Output of a DFT surrogate

With an ML model of the study of a defect (r2SCAN+rVV10, against HSE06's band edges), we obtain for interstitial H in RuP4 [P-1] (remark: further charges may be stable) a defect's formation energy in mid-gap, under the growth that favours it of 1.64 eV.
Calculations on ThN (100) deposited on BiTaO4 (100) with ML-r2SCAN+rVV10 (remark: this method failed a lab check) yield a work of separation of 2.73 J/m².
With ML-DFT-r2SCAN, we obtain for F and Li on each other's sites in KNaLiTlF6 [P21] (charge: 0) an energy to exchange two nearby atoms of 2.22 eV.
With ML-r2SCAN+rVV10, we obtain for BiCu2CsSe4 [#121] (remark: without LO-TO splitting) a highest zone-center phonon of 214 cm⁻¹.
Calculations on TlTaPtO6 [P312] with ML-DFT-r2SCAN yield an electron effective mass of 0.71 electron masses.
With ML-r2SCAN with HSE06 band edges, we obtain for N on O's site in Ge(SeO3)2 [Pa-3] (remark: further charges may be stable) a transition level above valence band (0/-1) of 2.59 eV.
With ML-r2SCAN+rVV10 with HSE06 band edges, we obtain for the TiGe2 (010)/MgI2 (0001) contact (remark: this method failed a lab check) an electron barrier of 1.67 eV.
With ML-r2SCAN+rVV10 with HSE06 band edges, we obtain for I4/m Nb4N5(100) on R-3m B6O(0001) (remark: this method failed a lab check) an electron barrier of 0.39 eV.
Calculations on PtTi3O8 [#7] with ML-DFT-HSE06 yield a static dielectric constant of 41.1.
Calculations on a film of Rb2PtS2 (001) on Zn2V2O7 (021) with ML-r2SCAN+rVV10 with HSE06 band edges yield a valence offset (film less substrate) of 2.82 eV.
Calculations on a-SiHfBiON (30.6 at.% Si, 5 at.% Hf, 2.7 at.% Bi, 34.5 at.% O and 27.1 at.% N) with ML-r2SCAN+rVV10 (remark: a learned potential made the glass) yield a density of 4.07 g/cm³.
With ML-HSE06 + spin-orbit coupling, we obtain for the Al0.125Ga0.875As/Hg0.1875Zn0.25Cd0.3125Mg0.25Se heterojunction, coherently strained to (001)-oriented GaAs (remark: this method failed a lab check) a hole barrier from the first layer into the second of 0.67 eV.
With ML-DFT-r2SCAN, we obtain for Ta6GaIN9Cl3 [#9] an electron effective mass of 0.85 electron masses.
With ML-r2SCANh, we obtain for ordered In0.4Al0.6As [#119] a static dielectric constant of 11.1.
Calculations on AlIn2 [#74] with ML-DFT-PBEsol yield a phonon-limited resistivity at 300 K of 9.6 μΩ cm.
With ML-DFT-r2SCAN, we obtain for ordered Ba3.5Ca0.5PdO6 [#155] an electron effective mass of 4.8 electron masses.